* Mn in Pm-3n, dilute Sb solute: ML-r2SCAN solution energy relative to the elemental solute -0.06 eV
* NiSi₂/H-terminated diamond(111) Schottky contact: ML-r2SCAN specific interfacial energy 0.16 J m-2
* beta-Ca, tellurium dissolved at low concentration: ML-r2SCAN solution energy relative to the elemental solute -2.39 eV
* K₂Pa₂O₅F₂ in I4/mmm: ML-HSE06 high-frequency dielectric constant 2.95
* Nb(110)–MgTiO₃(101̄4) interface: ML-r2SCAN+rVV10 with HSE06 band edges n-SBH 0.82 eV
* CdAs₂S₄ in C2/m: ML-HSE06, on the structure from r2SCAN+rVV10 high-frequency dielectric constant 8.8
* Zr₄Fe₄Si₇ in I4/mmm, single Fe ↔ Si site swap, charge: 0: ML-r2SCAN antisite pair formation energy (nearby sites) 1.79 eV
* melt-quenched amorphous SiPKOx (Si:P:K = 57:24:19): ML-r2SCAN with HSE06's shift (remark: a learned potential made the glass; this method failed a lab check) predicted band gap energy by the Tauc method 7.07 eV
* KVO₃ in P4mm: ML-r2SCAN static dielectric constant κ 14.2
* junction between β-Al₀.₂₅In₀.₅Ga₁.₂₅O₃ and β-Ga₂O₃, strained to β-Al₁.₂₅In₀.₅Ga₀.₂₅O₃ (2̄01): an ML model of a dielectric-dependent hybrid with spin–orbit coupling (remark: this method failed a lab check) band offset VBM(β-Al₀.₂₅In₀.₅Ga₁.₂₅O₃) − VBM(β-Ga₂O₃) 0.33 eV
* La4N5 in Pbam, La migration by the interstitial mechanism, path: the easiest: ML-r2SCAN on a learned potential's paths migration energy ΔE_m 1.03 eV
* ZrSnF₆ in Cmme: ML-r2SCAN electron effective mass 2.33 m0